Q: What does ML-r²SCAN give for the a-SiO2/a-HfO2 interface with U–Dy oxide interlayer (cation ratio 75:25) (remark: a learned potential made the glass; this method failed a lab check; the HfO2 is largely crystalline)?
A: The threshold voltage shift is -0.186 V.

Q: What does ML-r²SCAN give for an amorphous SiO2/HfO2 gate stack with 3.6×10¹⁴ cations/cm² in its PoO_x dipole layer (remark: a learned potential made the glass; this method failed a lab check; the HfO2 is largely crystalline)?
A: The threshold voltage shift is -0.844 V.

Task: estimate the ML-r²SCAN result for the a-SiO2/a-HfO2 interface with C–Na oxide interlayer (cation ratio 75:25) (remark: a learned potential made the glass; this method failed a lab check; the HfO2 is largely crystalline).
Answer: threshold voltage shift -1.117 V

Q: What does ML-r²SCAN give for amorphous SiO2/HfO2 with an oxide layer of P, at 3.6×10¹⁴ cations/cm² (remark: a learned potential made the glass; this method failed a lab check; the HfO2 is largely crystalline)?
A: The threshold voltage shift is -0.478 V.

Q: What does ML-r²SCAN give for the a-SiO2/a-HfO2 interface with Gd–Ca oxide interlayer (cation ratio 75:25) (remark: a learned potential made the glass; this method failed a lab check; the HfO2 is largely crystalline)?
A: The threshold voltage shift is -0.592 V.

Q: What does ML-r²SCAN give for the a-SiO2/a-HfO2 interface with La–Co oxide interlayer (cation ratio 75:25) (remark: a learned potential made the glass; this method failed a lab check; the HfO2 is largely crystalline)?
A: The threshold voltage shift is -0.605 V.

Task: estimate the ML-r²SCAN result for the a-SiO2/a-HfO2 interface with U–In oxide interlayer (cation ratio 75:25) (remark: a learned potential made the glass; this method failed a lab check; the HfO2 is largely crystalline).
Answer: threshold voltage shift -0.174 V

Task: estimate the ML-r²SCAN result for an amorphous SiO2/HfO2 stack with an oxide layer whose cations are 50% dysprosium and 50% yttrium at a combined areal density of 3.6×10¹⁴ cm⁻² (remark: a learned potential made the glass; this method failed a lab check; the HfO2 is largely crystalline).
Answer: threshold voltage shift -0.390 V

Q: What does ML-r²SCAN give for amorphous SiO2/HfO2 with an oxide layer of 50% B and 50% Pr (remark: a learned potential made the glass; this method failed a lab check; the HfO2 is largely crystalline)?
A: The threshold voltage shift is -0.423 V.

Q: What does ML-r²SCAN give for the a-SiO2/a-HfO2 interface with Th–Sc oxide interlayer (cation ratio 75:25) (remark: a learned potential made the glass; this method failed a lab check; the HfO2 is largely crystalline)?
A: The threshold voltage shift is -0.336 V.

Task: estimate the ML-r²SCAN result for the a-SiO2/a-HfO2 interface with Gd–Zr oxide interlayer (cation ratio 75:25) (remark: a learned potential made the glass; this method failed a lab check; the HfO2 is largely crystalline).
Answer: threshold voltage shift -0.352 V

Task: estimate the ML-r²SCAN result for the a-SiO2/a-HfO2 interface with In–Ta oxide interlayer (cation ratio 75:25) (remark: a learned potential made the glass; this method failed a lab check; the HfO2 is largely crystalline).
Answer: threshold voltage shift -0.116 V

Task: estimate the ML-r²SCAN result for amorphous SiO2/HfO2 with an oxide layer of 75% U and 25% B (remark: a learned potential made the glass; this method failed a lab check; the HfO2 is largely crystalline).
Answer: threshold voltage shift -0.277 V

Q: What does ML-r²SCAN give for the a-SiO2/a-HfO2 interface with In–Sn oxide interlayer (cation ratio 50:50) (remark: a learned potential made the glass; this method failed a lab check; the HfO2 is largely crystalline)?
A: The threshold voltage shift is -0.083 V.

Task: estimate the ML-r²SCAN result for amorphous SiO2/HfO2 with an oxide layer of 75% Ho and 25% Al (remark: a learned potential made the glass; this method failed a lab check; the HfO2 is largely crystalline).
Answer: threshold voltage shift -0.263 V

Q: What does ML-r²SCAN give for amorphous SiO2/HfO2 with an oxide layer of 75% Tb and 25% Na (remark: a learned potential made the glass; this method failed a lab check; the HfO2 is largely crystalline)?
A: The threshold voltage shift is -0.822 V.

Q: What does ML-r²SCAN give for the a-SiO2/a-HfO2 interface with Sc–P oxide interlayer (cation ratio 50:50) (remark: a learned potential made the glass; this method failed a lab check; the HfO2 is largely crystalline)?
A: The threshold voltage shift is -0.272 V.

Task: estimate the ML-r²SCAN result for amorphous SiO2/HfO2 with an oxide layer of 75% Ba and 25% Rb (remark: a learned potential made the glass; this method failed a lab check; the HfO2 is largely crystalline).
Answer: threshold voltage shift -1.555 V

Task: estimate the ML-r²SCAN result for the a-SiO2/a-HfO2 interface with Mo–Ce oxide interlayer (cation ratio 75:25) (remark: a learned potential made the glass; this method failed a lab check; the HfO2 is largely crystalline).
Answer: threshold voltage shift -0.395 V

Q: What does ML-r²SCAN give for the a-SiO2/a-HfO2 interface with Cs–Mg oxide interlayer (cation ratio 75:25) (remark: a learned potential made the glass; this method failed a lab check; the HfO2 is largely crystalline)?
A: The threshold voltage shift is -1.871 V.

Task: estimate the ML-r²SCAN result for an amorphous SiO2/HfO2 stack with an oxide layer whose cations are 50% aluminum and 50% lithium at a combined areal density of 3.6×10¹⁴ cm⁻² (remark: a learned potential made the glass; this method failed a lab check; the HfO2 is largely crystalline).
Answer: threshold voltage shift -0.511 V

Task: estimate the ML-r²SCAN result for the a-SiO2/a-HfO2 interface with Li–Sn oxide interlayer (cation ratio 75:25) (remark: a learned potential made the glass; this method failed a lab check; the HfO2 is largely crystalline).
Answer: threshold voltage shift -0.705 V

Q: What does ML-r²SCAN give for the a-SiO2/a-HfO2 interface with Be–Ti oxide interlayer (cation ratio 50:50) (remark: a learned potential made the glass; this method failed a lab check; the HfO2 is largely crystalline)?
A: The threshold voltage shift is 0.030 V.

Q: What does ML-r²SCAN give for amorphous SiO2/HfO2 with an oxide layer of 75% Cr and 25% Po (remark: a learned potential made the glass; this method failed a lab check; the HfO2 is largely crystalline)?
A: The threshold voltage shift is -0.593 V.

Task: estimate the ML-r²SCAN result for the a-SiO2/a-HfO2 interface with Ga–Ge oxide interlayer (cation ratio 75:25) (remark: a learned potential made the glass; this method failed a lab check; the HfO2 is largely crystalline).
Answer: threshold voltage shift 0.111 V

Task: estimate the ML-r²SCAN result for the a-SiO2/a-HfO2 interface with Nb–Ta oxide interlayer (cation ratio 50:50) (remark: a learned potential made the glass; this method failed a lab check; the HfO2 is largely crystalline).
Answer: threshold voltage shift -0.224 V

Task: estimate the ML-r²SCAN result for amorphous SiO2/HfO2 with an oxide layer of 75% Y and 25% Dy (remark: a learned potential made the glass; this method failed a lab check; the HfO2 is largely crystalline).
Answer: threshold voltage shift -0.390 V

Q: What does ML-r²SCAN give for an amorphous SiO2/HfO2 gate stack with 10.9×10¹⁴ cations/cm² in its CeO_x dipole layer (remark: a learned potential made the glass; this method failed a lab check; the HfO2 is largely crystalline)?
A: The threshold voltage shift is -0.486 V.

Q: What does ML-r²SCAN give for the a-SiO2/a-HfO2 interface with W–U oxide interlayer (cation ratio 75:25) (remark: a learned potential made the glass; this method failed a lab check; the HfO2 is largely crystalline)?
A: The threshold voltage shift is -0.231 V.

Task: estimate the ML-r²SCAN result for the a-SiO2/a-HfO2 interface with Dy–Po oxide interlayer (cation ratio 50:50) (remark: a learned potential made the glass; this method failed a lab check; the HfO2 is largely crystalline).
Answer: threshold voltage shift -0.721 V

Q: What does ML-r²SCAN give for the a-SiO2/a-HfO2 interface with Sc–Th oxide interlayer (cation ratio 75:25) (remark: a learned potential made the glass; this method failed a lab check; the HfO2 is largely crystalline)?
A: The threshold voltage shift is -0.186 V.

Q: What does ML-r²SCAN give for an amorphous SiO2/HfO2 stack with an oxide layer whose cations are 50% neodymium and 50% calcium at a combined areal density of 10.9×10¹⁴ cm⁻² (remark: a learned potential made the glass; this method failed a lab check; the HfO2 is largely crystalline)?
A: The threshold voltage shift is -0.772 V.